- Ag2GeSe2S (Cmc21), interstitial H: an ML model of the study of a defect (r²SCAN+rVV10, against HSE06's band edges) (remark: further charges may be stable) defect formation enthalpy at mid-gap E_F under the growth conditions most favourable to the defect 1.15 eV
- Ba14H22Cd2N6O12 (P-1): ML-r²SCAN+rVV10 effective mass (holes) 5.7 m_0